Learned estimates of DFT results for real and hypothetical materials (not first-principles results).

Calculations on Si0.5Ge0.5/Zn on Si0.84375Ge0.15625(001) with ML-HSE06 + SOC (remark: this method failed a lab check) yield a valence band step from the second layer to the first layer of 0.27 eV.

With ML-HSE06 + SOC, we obtain for Si0.53125Ge0.46875/Si0.25Ge0.75 on Si0.53125Ge0.46875(001) (remark: this method failed a lab check) a valence band step from the second layer to the first layer of -0.29 eV.

With ML-HSE06 + SOC, we obtain for InAs/In0.125Al0.125Ga0.75Sb grown on ZnTe(001) (remark: this method failed a lab check) a valence band step from the second layer to the first layer of -0.63 eV.

Calculations on Al0.375Ga0.625As0.4375P0.5625/Al0.5Ga0.5As0.75Sb0.25 grown on In0.4375Ga0.5625P(001) with ML-HSE06 + SOC (remark: this method failed a lab check) yield a valence band step from the second layer to the first layer of -0.59 eV.

Calculations on AlAs/In0.375Al0.625As0.625Sb0.375 on Al0.5625Ga0.4375Sb(001) with ML-HSE06 + SOC (remark: this method failed a lab check) yield a valence band step from the second layer to the first layer of -0.27 eV.

Calculations on In0.25Ga0.75As0.75Sb0.25/CdS grown on InP(001) with ML-HSE06 + SOC (remark: this method failed a lab check) yield a valence band step from the second layer to the first layer of 1.64 eV.

Calculations on Hg0.25Cd0.6875Mg0.0625Se0.4375Te0.5625/In0.5625Al0.4375As on GaSb(001) with ML-HSE06 + SOC (remark: this method failed a lab check) yield a valence band step from the second layer to the first layer of 0.01 eV.

Calculations on In0.9375Al0.0625As0.5P0.5/GaSb grown on GaSb(001) with ML-HSE06 + SOC (remark: this method failed a lab check) yield a valence band step from the second layer to the first layer of -0.69 eV.